WGa26As27 [F-43m, cubic] by ML-r2SCAN => lowest-energy plasmon 15.6 eV
CaTiAg3 [Cmcm] by ML-r2SCAN => lowest-energy plasmon 9.8 eV
NbNiGa2 [P4/mmm, tetragonal] by ML-r2SCAN => lowest-energy plasmon 17.7 eV
LaAu2Sn [I4/mmm, tetragonal] by ML-r2SCAN => lowest-energy plasmon 12.0 eV
DyPdSn [P-62m] by ML-r2SCAN => lowest-energy plasmon 13.9 eV
HfPt5In4 [P4/mmm, tetragonal] by ML-r2SCAN => lowest-energy plasmon 12.7 eV
Tb2Rh3Sn5 [Cmc21, orthorhombic] by ML-r2SCAN => lowest-energy plasmon 15.0 eV
Ga3Pd12Sb [P4/mmm, tetragonal] by ML-r2SCAN => lowest-energy plasmon 16.9 eV